ML estimates for known or invented materials.

Task: estimate the ML-r2SCAN+rVV10 with HSE06 band edges result for a BaNiO3(10-10)/Sr3P4(010) junction.
Answer: valence offset (film less substrate) -2.30 eV

Q: What does ML-r2SCAN+rVV10 with HSE06 band edges give for Pmc21 AlInN2(010) [wurtzite (10-10)] on P-3m1 SrMg2As2(10-11)?
A: The valence offset (film less substrate) is -1.16 eV.

Task: estimate the ML-r2SCAN+rVV10 with HSE06 band edges result for the SrSnO<sub>3</sub>(001)/InP(110) heterointerface.
Answer: valence offset (film less substrate) -2.63 eV

Task: estimate the ML-r2SCAN+rVV10 with HSE06 band edges result for the LaTaO<sub>4</sub>(001)/ScVO<sub>4</sub>(100) heterointerface.
Answer: valence offset (film less substrate) 0.57 eV

Task: estimate the ML-r2SCAN+rVV10 with HSE06 band edges result for the Sb<sub>2</sub>Se<sub>3</sub>(101)/cubic PbTiO<sub>3</sub>(110) heterointerface.
Answer: valence offset (film less substrate) 0.81 eV

Task: estimate the ML-r2SCAN+rVV10 with HSE06 band edges result for the PtGeSe(100)/HfGeO<sub>4</sub>(001) heterointerface.
Answer: valence offset (film less substrate) 3.51 eV

Task: estimate the ML-r2SCAN+rVV10 with HSE06 band edges result for the Ba<sub>3</sub>V<sub>2</sub>O<sub>8</sub>(0001)/TiS<sub>2</sub>(0001) heterointerface.
Answer: valence offset (film less substrate) -0.38 eV

Q: What does ML-r2SCAN+rVV10 with HSE06 band edges give for the RbHoSe<sub>2</sub>(0001)/GaAs(110) heterointerface, fit 3 (remark: 4f levels left out)?
A: The valence offset (film less substrate) is 1.15 eV.

Q: What does ML-r2SCAN+rVV10 with HSE06 band edges give for the Te(10-10)/CaMg<sub>2</sub>As<sub>2</sub>(10-11) heterointerface, fit 2?
A: The valence offset (film less substrate) is 0.00 eV.

Q: What does ML-r2SCAN+rVV10 with HSE06 band edges give for P4/nmm LaOF(101) on Fd-3m Si(110)?
A: The valence offset (film less substrate) is -3.36 eV.

Q: What does ML-r2SCAN+rVV10 with HSE06 band edges give for P-3m1 Pr2O2Se(01-11) on F-43m CdSe(110) (remark: 4f levels left out)?
A: The valence offset (film less substrate) is 0.08 eV.

Q: What does ML-r2SCAN+rVV10 with HSE06 band edges give for the ZnSe(110)/SnO<sub>2</sub>(110) heterointerface, fit 3?
A: The valence offset (film less substrate) is 2.34 eV.

Q: What does ML-r2SCAN+rVV10 with HSE06 band edges give for the monoclinic ZrO<sub>2</sub>(11-1)/CuGaSe<sub>2</sub>(101) heterointerface?
A: The valence offset (film less substrate) is -2.95 eV.

Q: What does ML-r2SCAN+rVV10 with HSE06 band edges give for Fm-3m LiI(100) on Pnnm Bi2O2S(021)?
A: The valence offset (film less substrate) is 0.04 eV.

Task: estimate the ML-r2SCAN+rVV10 with HSE06 band edges result for the CsBr(110)/NbFeSb(110) heterointerface.
Answer: valence offset (film less substrate) -3.69 eV

Task: estimate the ML-r2SCAN+rVV10 with HSE06 band edges result for the Ca<sub>3</sub>Ti<sub>2</sub>O<sub>7</sub>(100)/rhombohedral Al<sub>2</sub>O<sub>3</sub>(0001) heterointerface.
Answer: valence offset (film less substrate) 0.85 eV

Task: estimate the ML-r2SCAN+rVV10 with HSE06 band edges result for the hexagonal MoTe<sub>2</sub>(0001)/CuInO<sub>2</sub>(01-12) heterointerface.
Answer: valence offset (film less substrate) 0.26 eV

Task: estimate the ML-r2SCAN+rVV10 with HSE06 band edges result for the RbBr(110)/trigonal SiO<sub>2</sub>(10-10) heterointerface.
Answer: valence offset (film less substrate) 1.96 eV

Q: What does ML-r2SCAN+rVV10 with HSE06 band edges give for the RbTmO<sub>2</sub>(10-14)/ScPdSb(110) heterointerface (remark: 4f levels left out)?
A: The valence offset (film less substrate) is -3.51 eV.

Task: estimate the ML-r2SCAN+rVV10 with HSE06 band edges result for the K<sub>2</sub>Pt(111)/La<sub>2</sub>TiO<sub>5</sub>(100) heterointerface, fit 2.
Answer: valence offset (film less substrate) 2.26 eV

Q: What does ML-r2SCAN+rVV10 with HSE06 band edges give for the RuS<sub>2</sub>(100)/SnSe(100) (Pnma) heterointerface?
A: The valence offset (film less substrate) is -0.75 eV.

Task: estimate the ML-r2SCAN+rVV10 with HSE06 band edges result for P-3m1 PtS2(0001) on P63mc AlN(0001)A.
Answer: valence offset (film less substrate) 1.94 eV

Task: estimate the ML-r2SCAN+rVV10 with HSE06 band edges result for Pm-3m SrTiO3(110) on R-3c Al2O3(01-12).
Answer: valence offset (film less substrate) 0.24 eV

Q: What does ML-r2SCAN+rVV10 with HSE06 band edges give for the LiCl(100)/NdAlO<sub>3</sub>(10-14) heterointerface (remark: 4f levels left out)?
A: The valence offset (film less substrate) is -0.22 eV.